Machine-learning estimates, not calculations

- WSe2 in P63/mmc, interstitial Fe atom carrying total charge 0, bulk 2H: ML-estimated HSE06 migration barrier 1.08 eV
- AlAs, +2 state of C_As bound to a nearest-neighbour As vacancy, zinc-blende: ML-r2SCAN diffusion barrier 2.32 eV